{"compound": "alumotantite (AlTaO4)", "system": "Ag_Ta", "method": "ML-r²SCAN with HSE06 band edges", "remark": "further charges may be stable", "transition level above valence band (0/-1) [eV]": 1.37}
{"compound": "amorphous Ga2O3-SnO2-In2O3 (31.2 mol% Ga2O3 and 13.8 mol% In2O3, balance SnO2)", "method": "ML-r²SCAN+rVV10", "remark": "a learned potential made the glass", "formation energy [eV/atom]": -1.85}
{"compound": "GaAs/Al0.875Ga0.125As0.8125P0.1875 heterojunction on GaAs(001)", "method": "ML-HSE06 + spin-orbit coupling", "remark": "this method failed a lab check", "electron barrier from the first layer into the second [eV]": 0.06}
{"compound": "MgMoO4", "space_group": "Pnma", "system": "interstitial O", "method": "ML-HSE06 hybrid DFT", "remark": "further charges may be stable", "transition level above valence band (+1/0) [eV]": 1.43}
{"compound": "LiBiPb2Se6", "space_group": "Cc", "method": "ML-HSEsol", "electronic permittivity": 12.3}
{"compound": "amorphous Ta2O5–HfO2–TiO2 (29 mol% Ta2O5, 49 mol% HfO2, 21.9 mol% TiO2)", "method": "ML-r²SCAN+rVV10", "remark": "a learned potential made the glass", "Young's modulus [GPa]": 113}
{"compound": "SrZrMn10", "space_group": "Pmmm", "method": "ML-r2SCAN meta-GGA", "plasma frequency [eV]": 1.88}
{"compound": "Sc4Zn4Cd2In2O21", "space_group": "P-42m", "method": "ML-r2SCAN meta-GGA", "predicted band gap [eV]": 1.62}
{"compound": "Ta6In5", "space_group": "Ibam", "method": "ML-r2SCAN meta-GGA", "plasma frequency [eV]": 2.38}
{"compound": "amorphous Te77Sb23", "method": "ML-r²SCAN+D3", "remark": "a learned potential made the glass", "predicted gap without tail states [eV]": 0.85}
{"compound": "BaCa5As4", "space_group": "P-3m1", "system": "Ca_Ba, growth conditions most conducive to defect formation", "method": "ML-r²SCAN with HSE06 band edges", "remark": "further charges may be stable", "formation energy with Fermi level in mid gap [eV]": 0.18}
{"compound": "Mo(110) contact to 1L-SnSe2", "method": "ML-r²SCAN+rVV10 with HSE06 band edges", "remark": "this method failed a lab check", "electron barrier [eV]": 0.49}